Machine-learning estimates, not calculations

compound	system	functional	remark	result
θ-Al2O3	interstitial Sb atom in charge state 0	ML-predicted r2SCAN	-	rate-limiting migration barrier 0.36 eV
4H-SiC	Cl_C-Ta_Si pair	ML-estimated HSE06	-	binding energy (positive if they attract) (Cl_C(-1) + Ta_Si(0) → Cl_C–Ta_Si(-1)) 1.66 eV
monoclinic HfO2	Be_i-Cr_i complex	estimated HSE06	shallow levels aren't counted	transition level above valence band (+4/+3) 2.44 eV